Estimates, from a fitted model

Columns: ML-estimated band gap [eV]; ML-estimated Debye temperature [K]
Hg5InGaS8, 1.83, 171
ZnSc2Te4 (Fd-3m), 0.63, 210
Ga0.97In0.03P (F-43m), 2.27, 433
Er(AlS2)3, 3.05, 341
AgAlGeSe4, 2.22, 215
CdPb2(CN)6, 4.11, 175
LiNbS2O7, 3.68, 358
Tl2In2SeTe3 (C2/c), 0.85, 137